Estimates from a network trained on simulations for materials that may not exist (not calculations)

## Pd2KSe3 [R-3m]
ML-r²SCAN results
E_form: -0.71 eV/atom

## Ga2F7 [P21/m]
ML-r²SCAN results
E_form: -2.53 eV/atom

## C12H14CoN4O5Te2 [P-1]
ML-r²SCAN+rVV10 results
E_form: -0.27 eV/atom

## Rb2Si4O9 [P31m]
ML-r²SCAN+rVV10 results
E_form: -2.86 eV/atom

## CuBa5Se6 [C2/m]
ML-r²SCAN+rVV10 results
E_form: -1.89 eV/atom

## Pd7MnP2 [I4/mmm]
ML-r²SCAN results
E_form: -0.51 eV/atom

## Hf4Ag2Sb4ON [P4/mmm]
ML-r²SCAN results
E_form: -0.94 eV/atom

## Ca2SnO8H8 [P2_1/c]
ML-r²SCAN results
E_form: -1.72 eV/atom